Estimates, from a fitted model

Columns: ML-estimated volume per atom [Å³]; ML-estimated thermal conductivity [W/mK]
Al2Ba2HfNa10S12: 23.5, 0.8
K4S11TeTi3: 25.0, 0.79
PIrC2O2F6: 15.80, 1.8
Br2Cu9O18Ta4: 13.27, 2.1
CsDy2Br5: 33.7, 0.51
Ag3ClN2O6: 14.39, 0.58
B12Br5H12NbRb3: 15.61, 1.7
Li4CrC3O11: 11.19, 2.5
FeInSe7Y3 [P63]: 24.0, 1.0
Li0.2ZnP2C11.8O7: 15.37, 4.8
Rh2Sc: 16.02, 22
orthorhombic InLa4S2 [No. 63]: 28.7, 4.6
AgN2Nb: 13.35, 7.4
Cs2.6K0.4YbS3O12: 17.91, 1.7
AlHg2N5Zr2: 13.28, 3.6
Sb0.6Nb2.4Cl5O2: 22.1, 1.4
Ti6PH2Br2Cl3O: 16.55, 1.8
NaK2Zn2Ge4H5O14: 12.84, 1.7
B6ClH6N9Zn2: 9.92, 3.6
monoclinic F2H2O5SeSn2 [No. 14]: 13.01, 1.4
Ag7F5N2S2: 15.89, 0.9
CaMgPO4F: 11.43, 2.5
LaP11: 20.5, 3.1
AgVH6C6N4: 11.38, 1.7